Estimates, from a fitted model

Columns: ML-estimated thermal conductivity [W/(cm K)]; ML-estimated linear thermal expansivity [ppm/°C]; ML-estimated formation enthalpy per atom [eV per atom]; ML-estimated melting point T_m [K]; ML-estimated atomic volume [Å³ per atom]
tetragonal Ba0.12Ca2.88GeTe4 (space group #123) = 0.0097, 17, -1.35, 1503, 31.2
cubic AlAs0.5P0.5 (space group #216) = 0.335, 4.0, -0.71, 2150, 21.5
LiY0.99Er0.01F4 = 0.056, 12, -4.06, 1102, 11.95
NdNb3S9 = 0.0134, 12, -1.31, 1504, 20.2
CsLaTi2O6 = 0.0177, 11, -3.33, 1822, 13.47
Tm5Y3O12 = 0.067, 8, -3.94, 2571, 14.52
Ti2PdSe6 = 0.0438, 14, -0.90, 1225, 21.3
LiHC2N2 = 0.0281, 28, -0.07, 304, 14.72